Estimates only: a machine-learned model predicted what each named method would give, and no value below is a calculation or measurement. Some random noise has been added.

The binding energy (positive if they attract) (between neutral defects) for Fe on C's site next to interstitial Au in C (Fd-3m), according to estimated HSE06, is about 3.91 eV.
Estimated HSE06 puts the binding energy (neutral defects, positive means attraction) for V(B)-Pt(B) in cubic BAs at 3.5 eV.
For the pair binding energy for neutral pair from neutral constituents (energy cost of separating the pair) of a selenium–bismuth defect pair (SeTe–BiTe) in zinc telluride (ZnTe), estimated HSE06 yields 0.4 eV.
The predicted binding energy (positive if they attract) (between neutral defects) for Bi on O's site next to interstitial Ta in cubic Sc2O3 (Ia-3), using estimated HSE06, is 3.1 eV.
We report the estimated HSE06 pairing energy (neutral pair from neutral constituents, energy released on pairing) for the Cr_Zn–Tiᵢ complex in wurtzite zinc monoxide (P6₃mc) as 1.0 eV.
The estimated HSE06 value of the E_bind (neutral defects, isolated defects minus complex) for Vac(Si)–S(O) in hafnon (HfSiO4) is 7.2 eV.
Next is Ga on Sn's site next to interstitial B in alpha-SnO (P4/nmm), where estimated HSE06 puts the binding energy (neutral pair from neutral constituents, positive = bound) at 1.6 eV.
Our estimated HSE06 estimate of the complex binding energy for neutral defects (energy released on pairing) for a nearest-neighbor v_Sc–Ru_Sc pair in C-type Sc2O3 is 1.4 eV.
